Estimates, from a fitted model

For each compound: ML-estimated electron work function [eV]; ML-estimated volume per atom [Å³ per atom]
SiS 5.10 22
orthorhombic Sb₂SnH₅CCl₃ (Amm2, No. 38) 4.76 19.5
LaGa 2.72 28
K2Cr4Ge3S19 5.03 23
Ag3Hf3Hg2Pr3S14 4.99 22
Cr₀.₉₉Bi₀.₀₁Se 4.70 18.2
S2 Sb1 4.91 24
Co₀.₉₇Mn₀.₀₃ 4.85 11.2
hexagonal Cl₀.₉F₀.₁ (P6₃/mmc, No. 194) 5.65 27
hexagonal Mo₀.₅W₀.₅S₀.₆₂Se₁.₃₈ (P6₃/mmc, No. 194) 5.03 19.5
Br1 Sc1 Te1 4.87 30
Ge1 O1 5.52 15.0
FePdS2 5.22 17.9
Al6 Ba1 3.23 22
Ge4 Rb1 S6 Sb2 4.85 27
cubic LaB₅.₅₀₈₄O₀.₃₅₁₆ (Pm3̄m, No. 221) 2.99 10.2
Cd3 Cs2 S4 4.14 29
Zn4Pd3I2O12 5.62 13.8
Zn1.11Sn0.89N2 4.59 13.1